* MnRbP2O7 (No. 14): ML-r2SCAN+U shear modulus 35.0 GPa
* Mg2Th5As2N6 (No. 111): ML-r2SCAN meta-GGA shear modulus 54 GPa